MnNiPt2O4 (P-6m2), O migration by the vacancy mechanism, path: the easiest by ML-r2SCAN+U on a learned potential's paths → E_mig 2.78 eV
monoclinic Cs2Hg2ZnSiSe6 (C2/c, No. 15), migration of the selenium vacancy, ion charge: -2, path: the easiest by ML-r2SCAN+rVV10 on a learned potential's paths → E_mig 0.72 eV